Estimates, from a fitted model

Columns: ML-estimated work function [eV]; ML-estimated Debye temperature [K]; ML-estimated bulk modulus B [GPa]; ML-estimated shear modulus G [gigapascals]
AlSe (aluminum monoselenide) 5.36, 243, 30.1, 18.1
NdSe$_2$ (neodymium diselenide) (I4/mcm, tetragonal) 4.60, 248, 73, 36.7
Pa-3 RuS1.9Mn0.05 5.00, 519, 185, 121
CdCNClO 5.33, 235, 32.1, 14.2
Sr$_{0.92}$Sm$_{0.08}$ 2.59, 139, 12.8, 5.9
Ba$_2$NaAg$_3$Te$_5$ 4.27, 156, 31.5, 13.9
Sn$_2$BaTb$_2$ 2.84, 204, 44.0, 27.4
NdNiPO 3.77, 313, 115, 49.7